Estimates, from a fitted model

Columns: ML-estimated minimum direct gap [electron volts]; ML-estimated band gap energy [eV]; ML-estimated formation enthalpy [eV/at.]; ML-estimated Youngs modulus [GPa]; ML-estimated volume per atom V₀ [Å³ per atom]
PtGe3As3 0.9 0.65 -0.30 126 19.9
Sr3Ag2Sn2Se8 1.8 1.60 -1.1 49.9 27
TiC6O8 4.3 3.77 -1.1 25.4 15.4
Ca9As3WN5 1.4 1.05 -1.1 92 20
Eu3Tl2Si2S8 2.1 2.04 -1.5 46.0 25
magnesium tellurite 4.8 4.31 -2.0 101 13.5
Cd2Al2S5 3.1 3.36 -1.1 59 21
SmEuSe3 1.0 1.11 -2.0 71 26
Cr0.4V0.6O2 (P42/mnm) 1.8 1.65 -2.4 177 10.9
Be2Er2O7Ti 4.6 3.85 -3.5 231 10.8
ZnAl0.7Ga1.3O4 5.5 5.11 -2.5 244 10.1
C0.45Si2.55N4 6.1 5.46 -1.0 215 11.9
Sn0.92Ge0.08S (Pnma) 1.3 1.14 -0.50 46.7 24
Sr0.03Eu0.97O0.96 1.1 1.13 -3.2 138 17.2
Sm2SrTe4 1.3 1.43 -1.7 51 35
Ge0.42Fe0.58S 0.79 0.68 -0.48 92 17.3
CeAg2I5 2.0 2.65 -1.0 20.2 37
CsBaPS4 3.9 3.96 -1.5 25.3 29
Ge0.05Pb0.95S (Pnma) 1.1 0.82 -0.49 60 26
Cd4SnS6 2.5 2.16 -0.68 55 23
Ga2O5Zn2 3.8 3.76 -2.1 163 11.1
Cs2GeS3 3.6 3.29 -1.2 17.5 34
Br13Cs4Pt2Tl 2.1 1.73 -1.2 17.0 34
IrBi1.84Sb0.16 0.26 0.10 -0.09 138 24
AuGa5S8 2.8 2.62 -0.8 62 22
GaAs0.99N0.01 (F-43m) 1.4 1.30 -0.40 112 23
BeAs2 1.6 1.22 -0.25 121 19.0
Sr2Zn3Sb2O2 0.9 0.97 -1.4 78 20
ZnDyCuS3 2.5 2.30 -1.4 85 19.7